Estimates, from a fitted model

# ML-estimated relative permittivity; ML-estimated mean atomic volume [Å³/atom]
WCu7Ga4O16 = 14 10.94
Gd₂SePtO₆ = 13 13.78
CuF12P2 = 3.7 12.87
cubic Cd₂Si (Fm3̄m) = 22 21.9
CaBi₆V₄O₂₀ = 31 14.42
Ca2.65Lu1.35Bi3 = 20 30.9
YbSiNbO₆ = 17 11.82
Ca3LaNb3O12 = 34 13.03
Sr₃CdIrS₆ = 12 23.1
RbNdHfO₄ = 19 15.87
Lu₂Ce₂O₇ = 21 13.64
KCa₆Nb₇O₂₄ = 42 13.15
BaMgW₂O₈ = 10 14.02
Sr₀.₀₅Ba₁.₉₅YbNbCe₀.₀₁₈O₆.₀₃₆ = 35 14.75
cubic Ag₂Zn₂S₃O₁₂ (P2₁3) = 8.0 12.36
cubic Rb₂Mg₂(SeS₄)₃ (P2₁3) = 8.0 26.3
Ba₂ZrSi₂O₈ = 13 14.87
Na2CS3 = 8 21.5
Sr3Gd2Cl2O5 = 15 18.47
Co₀.₆₂Al₁.₃₈O₃ = 9 9.03
PbTi₀.₅₄Hf₀.₄₆O₃ = 400 13.41
ZrFeF₆ = 6.1 15.89
KNbZnO₄ = 10 16.15
NaAsH4SO8 = 6.4 10.63
PbW₃Cl₂₂ = 6.9 27.1
CuGe₂O₄ = 10 11.27
Zn0.1Cd0.9As2 = 17 25.1
MgSiH₂O₄ = 5.5 9.86
Fe₂CoGe₂O₇ = 10 11.11
NaYP₄S₁₂ = 8 24.1
EuCd₂N₂ = 23 16.12
Ba2InNb0.9Sb0.1La0.036O6.054 = 30 14.33